Properties predicted by machine learning for possibly hypothetical materials (not first-principles results):

tetragonal AgAl3P2Se2 (space group P-4m2, tetragonal); ML-r²SCAN; low-frequency dielectric constant 8.8
cubic Be15TiS16 (space group I-43m, cubic); ML-HSEsol; low-frequency dielectric constant 7.2
tetragonal AgAuAl2Te4 (space group I-4, tetragonal); ML-r2SCAN and r2SCAN+rVV10; low-frequency dielectric constant 11.4
monoclinic TeNd2O3N2H3 (space group P2_1/m, monoclinic); ML-r²SCAN; low-frequency dielectric constant 13.9